# A fitted model's guesses for known or invented materials (not simulated directly)

We ran ML-r2SCAN+rVV10 on amorphous Si11B12N46H31 (density 1.950 g/cm³) (remark: a learned potential made the glass) and found that its Young's modulus is 91 GPa. When amorphous 65.8SiO2·28.2B2O3·6Ta2O5 is calculated with ML-r2SCAN+rVV10 (remark: a learned potential made the glass), the Young's modulus is 45.6 GPa. When amorphous Fe81In10Ga9 is calculated with ML-r2SCAN (remark: a learned potential made the glass; the modulus is about 15% above a fully relaxed glass's), the Young's modulus is 116 GPa. When amorphous Ge10Sb43Se47 is calculated with ML-r2SCAN+rVV10 (remark: a learned potential made the glass), the Young's modulus is 22.5 GPa. When amorphous Ge55Sb23Te22 is calculated with ML-r2SCAN+rVV10 (remark: a learned potential made the glass), the Young's modulus is 43.3 GPa. We ran ML-r2SCAN+rVV10 on amorphous Si0.77Al0.23O0.79N0.73 (remark: a learned potential made the glass) and found that its Young's modulus is 167 GPa. When amorphous 56In2O3·44B2O3 is calculated with ML-r2SCAN+rVV10 (remark: a learned potential made the glass), the Young's modulus is 89 GPa. When amorphous 74.2HfO2·14.5Bi2O3·11.3Al2O3 is calculated with ML-r2SCAN+rVV10 (remark: a learned potential made the glass), the Young's modulus is 115 GPa.